Neural-network predictions (not first-principles results):

ML-r²SCANh run on Hf15TiO32 (Im-3m) finished: ΔHf = -3.74 eV/atom
ML-r2SCAN run on NiMn₂Se₃ (P2₁/m) finished: ΔHf = -0.65 eV/atom